| Formula | Space group | Method | Remark | Result |
|---|---|---|---|---|
| AgTaO3–SrZrO3 heterointerface on a (001) LaScO3 substrate | - | an ML model of a dielectric-dependent hybrid + spin-orbit coupling | this method failed a lab check | barrier height for electrons going from AgTaO3 to SrZrO3 1.7 eV |
| Zn2CoPdPt2Rh16 | P1 | ML-r2SCAN meta-GGA | - | K0 249 GPa |